Crystal, Symmetry, Functional, m_h* (DOS) [m_e]
As2Ba2Hg, "Cmc21, No. 36", ML-r²SCAN+rVV10, 0.5
Br9Mo2Nb6S16Se3, "P21/c, No. 14", ML-r²SCAN+rVV10, 5